Surrogate-model predictions for real and hypothetical materials (not simulated directly):

[ML-r²SCAN+rVV10] C2H6SeTeCl2 (P21): hole mass = 1.97 m₀
[ML-r²SCAN+rVV10] C20H12ClFO2S (P-1): hole mass = 8.8 m₀
[ML-r²SCAN+rVV10] PbSb2I2 (P-3m1): hole mass = 0.36 m₀
[ML-r2SCAN] Cs3KGa2Sn2 (Pm): hole mass = 1.66 m₀
[ML-r2SCAN] FeGe2Sb2RhO12 (P-3m1): hole mass = 4.1 m₀
[ML-r2SCAN] Ca6Ta4TiCu2O19 (Cc): hole mass = 7.5 m₀
[ML-r2SCAN] NaCoOSe (Pmc21): hole mass = 2.16 m₀
[ML-r2SCAN] KP4N7 (Pnma): hole mass = 2.27 m₀
[ML-r²SCAN+U] AgCrP2O7 (P21/c): hole mass = 10.2 m₀
[ML-r2SCAN] Na2SrGaF7 (Imma): hole mass = 7.3 m₀
[ML-r²SCAN+rVV10] SrS2O6F2 (P-3): hole mass = 7.6 m₀
[ML-r²SCAN+rVV10] Ca3OS2 (C2/c): hole mass = 1.31 m₀